Estimates, from a fitted model

Columns: ML-estimated bandgap [eV]; ML-estimated thermal conductivity κ [W/m·K]; ML-estimated atomic volume Ω [Å³]; ML-estimated Debye temperature Θ_D [kelvin]
LiNb3(TeS6)2, 1.35 1.4 22.2 251
Ce(AlS2)3, 2.39 1.4 21.4 335
CaO8P2Te, 4.68 2.0 13.39 381
CaSrZnN2, 1.89 3.4 17.31 389
STeMn2, 2.15 2.2 23.3 207
Tb3InFeS7, 1.31 1.2 21.2 272
Mg0.96Hg0.04S, 4.66 4.2 17.81 487
Na2CdCl6, 3.97 1.0 25.5 184
I2O7, 3.11 5.6 14.39 275
Na0.5GeSr0.875Ca0.875S4, 3.21 1.0 23.6 286
Ge0.971Cr0.029S, 1.41 1.9 20.9 270
rhombohedral NaSr3Ir0.03Ru0.97O6 [R-3c], 1.28 2.3 13.96 397
Cs2MgSiTe4, 2.15 0.62 40.2 120
AgGa0.15In0.85Te2, 1.04 1.2 32.3 160
SbNO, 2.59 5.9 17.89 232
Mn3Fe2Ge4H2O15, 2.07 3.3 10.77 508
EuMn2Bi2, 0.16 3.4 29.4 174
YAgSe2O6, 3.91 1.3 15.23 276
Gd2AsBr3, 1.63 1.4 30.3 182
PbS12N9Cl15O4, 2.61 1.3 22.7 166
CaBiSe(AsSe4), 1.00 0.65 26.7 186
AgInSe1.98S0.02 [I-42d], 1.26 0.9 27.3 168
Pb0.4Zn1.6O3, 2.33 4.7 11.69 374
Li1.9H0.1TeO4, 4.06 3.3 10.70 461
Hg2GeTe4, 0.57 0.67 31.5 145
Cu1.22Cd0.7O0.78N0.3, 1.35 2.1 12.86 265
Sr2SiSe2S2, 3.23 1.0 26.0 244
SO, 3.51 4.3 19.49 205
Hf0.92Zr0.08Se2Cl12, 3.34 0.78 28.2 152
AgZnAlTe3, 2.04 1.1 29.2 196
S5Sn2W, 1.35 1.6 22.9 204
Pr2V9P6O31, 1.33 3.7 11.43 531